Task: estimate the ML-HSE06 on a learned potential's paths result for strontium vacancy (V_Sr) diffusion in Sr5Nb4O15 (P-3m1) (ion charge: 2, path: the easiest).
Answer: migration barrier 0.68 eV

Task: estimate the ML-r2SCAN+rVV10 on a learned potential's paths result for barium vacancy (V_Ba) diffusion in Ba2N (R-3m) (path: the easiest).
Answer: migration barrier 0.57 eV